formula & space group & theory & bulk modulus B [GPa] \\
\hline
Sc3TiAu4 & I4/mmm, tetragonal & ML-r2SCAN & 121 \\
Cs2ThU3O12 & R-3m, rhombohedral & ML-r²SCAN+rVV10 & 79 \\
Zr4Ti2Ga6NiPd8 & Pmmn, orthorhombic & ML-r²SCAN+rVV10 & 161 \\
NaGdCu4Ni10P10 & Pm & ML-PBEsol & 157 \\
Pb4SnS5 & R-3m, rhombohedral & ML-r2SCAN & 58 \\
Mn2AlCo6SiMo2 & Pbam, orthorhombic & ML-r2SCAN & 224 \\
Li3CuS2 & Ibam, orthorhombic & ML-r²SCAN+rVV10 & 46.4 \\
Mg3SrS4 & I-42m, tetragonal & ML-r2SCAN & 52 \\